FLa4O16Rb5Si4 in I-4, No. 82 by ML-r2SCAN → max. shear d coefficient 2.7 pC/N
NaFeH3 in Pm-3m by ML-r2SCAN+U and HSE06 → position of the strongest infrared absorption band 1509 cm-1
CrFe2Hf2Ir5 in P4332, No. 212 by ML-r2SCAN → cohesive energy of the solid 6.7 eV atom⁻¹
ZrScMn2Ni2Pd18 in P3m1 by ML-r2SCAN → minimum reflectance of the dip 55 %